Machine-learning estimates for possibly hypothetical materials:

We ran ML-r2SCAN+rVV10 with HSE06 band edges on fcc Rh(100) deposited on rhombohedral LaAlO3(01-12) (remark: this method failed a lab check) and found that its electron barrier is 2.90 eV.
We ran ML-r2SCAN+rVV10 with HSE06 band edges on hexagonal ScB2(0001) deposited on monoclinic As2Se3(010) (remark: this method failed a lab check) and found that its electron barrier is 1.23 eV.